Surrogate-model predictions

compound & symmetry & system & functional & result \\
\hline
Mg1 O1 & Fm-3m & complex formed by a Fe interstitial and a Cl substitutional on O (Fe_i–Cl_O) & estimated HSE06 & binding energy for Cl_O[+] + Fe_i[0] + e⁻ → (Cl_O–Fe_i)[0] (energy released on pairing) 0.24 eV \\
diamond-cubic Ge & Fd-3m & complex formed by a substitutional Be dopant and a substitutional B dopant (BeGe–BGe) & surrogate HSE06 & binding energy for n-type limit, EF = Ec (energy released on pairing) -0.87 eV \\